Task: estimate the ML-r2SCAN result for Cu6 Ge2 N1 Se3 Zr3 [No. 146].
Answer: solar absorptance of an opaque sample 53.8 %

Q: What does ML-r2SCAN give for parkerite (Ni₃Bi₂S₂)?
A: The solar absorptance of an opaque sample is 44.9 %.

Q: What does ML-r2SCAN give for ordered Mg₀.₅Zn₁.₅N [No. 166]?
A: The solar absorptance of an opaque sample is 64.4 %.

Q: What does ML-r2SCAN give for Ga2 Ni1 Si2 [No. 12]?
A: The solar absorptance of an opaque sample is 37.1 %.